Calculated results with some random noise added

We ran approximate HSE06 on a vacancy on the O sublattice complexed with substitutional Ti on the Zr site (V<sub>O</sub>–Ti<sub>Zr</sub>) in m-ZrO<sub>2</sub> and found that its (2+/+) level relative to the valence band maximum is 2.87 eV.

We ran approximate HSE06 on Fe on Ga's site next to interstitial Li in wurtzite GaN (P63mc) and found that its binding energy (Fe<sub>Ga</sub><sup>0</sup> + Li<sub>i</sub><sup>+</sup> → (Fe<sub>Ga</sub>–Li<sub>i</sub>)<sup>+</sup>, positive if bound) is -0.3 eV.

We ran approximate r2SCAN on P hopping between interstitial positions in ordered ferroelectric Hf<sub>0.5</sub>Zr<sub>0.5</sub>O<sub>2</sub> (1- charge state) and found that its migration barrier along [0 0 1] is 0.61 eV.

We ran approximate HSE06 on substitutional Si on the Hf site complexed with substitutional In on the Hf site (Si<sub>Hf</sub>–In<sub>Hf</sub>) in monoclinic HfO<sub>2</sub> (remark: the host may rearrange around In_Hf–Si_Hf(+1); the host may rearrange around In_Hf–Si_Hf(+2)) and found that its (2+/+) level relative to the valence band maximum is 0.13 eV.

When substitutional Zn on the Ga site complexed with substitutional Zn on the Ga site (Zn<sub>Ga</sub>–Zn<sub>Ga</sub>) in β-Ga<sub>2</sub>O<sub>3</sub> (C2/m) is calculated with approximate HSE06, the (−/2−) level relative to the valence band maximum is 1.59 eV.

When Li at an interstitial site complexed with a lattice vacancy (Li<sub>i</sub>–V<sub>Ge</sub>) in diamond-cubic Ge is calculated with approximate HSE06 (remark: the atom fills the vacancy), the binding energy (V<sub>Ge</sub><sup>4-</sup> + Li<sub>i</sub><sup>+</sup> → (V<sub>Ge</sub>–Li<sub>i</sub>)<sup>3-</sup>, positive if bound) is 1.95 eV.

When a vacancy on the N sublattice complexed with substitutional Be on the Al site (V<sub>N</sub>–Be<sub>Al</sub>) in wurtzite AlN (P6<sub>3</sub>mc) is calculated with approximate HSE06, the binding energy (Be<sub>Al</sub><sup>-</sup> + V<sub>N</sub><sup>0</sup> → (Be<sub>Al</sub>–V<sub>N</sub>)<sup>-</sup>, positive if bound) is 0.77 eV.

We ran approximate HSE06 on H at an interstitial site complexed with Ga on the As site (H<sub>i</sub>–Ga<sub>As</sub>) in zincblende GaAs (F-43m) and found that its binding energy (Ga<sub>As</sub><sup>2-</sup> + H<sub>i</sub><sup>+</sup> → (Ga<sub>As</sub>–H<sub>i</sub>)<sup>-</sup>, positive if bound) is 1.91 eV.

We ran approximate HSE06 on S hopping between interstitial positions in hexagonal BN (neutral charge state) and found that its E<sub>mig</sub> within the (0 0 1) plane is 0.61 eV.

When substitutional Mg on the Si site complexed with substitutional B on the Si site (Mg<sub>Si</sub>–B<sub>Si</sub>) in 4H-SiC (P6<sub>3</sub>mc) is calculated with approximate HSE06 (remark: B_Si–Mg_Si can rearrange into a lower defect), the binding energy (B<sub>Si</sub><sup>0</sup> + Mg<sub>Si</sub><sup>+</sup> → (B<sub>Si</sub>–Mg<sub>Si</sub>)<sup>+</sup>, positive if bound) is 0.86 eV.

We ran approximate HSE06 on C at an interstitial site complexed with substitutional Au (C<sub>i</sub>–Au<sub>Si</sub>) in Si-I (remark: Au_Si–C_i(+1) can rearrange into a lower defect; Au_Si–C_i can rearrange into a lower defect) and found that its binding energy (Fermi level at the valence band maximum, positive if bound) is 1.21 eV.